ML-r2SCAN+rVV10 predicts that amorphous Nb14.3W7.1Hf7.1O71.4 (remark: a learned potential made the glass) has an E of 59 GPa. an ML model of a dielectric-dependent hybrid + SOC gives the β-Al0.75Ga1.25O3–β-AlIn0.5Ga0.5O3 heterointerface (substrate: β-Ga2O3(−201)) (remark: this method failed a lab check) a band offset CBM(β-AlIn0.5Ga0.5O3) − CBM(β-Al0.75Ga1.25O3) of -0.28 eV. ML-DFT-r2SCAN gives Na2La(CO3)(PO4) in P21/m a hole effective mass mp* of 8.3 m0. ML-DFT-r2SCAN predicts that ZrGaRhO5 in P1 has a bulk modulus K of 189 GPa.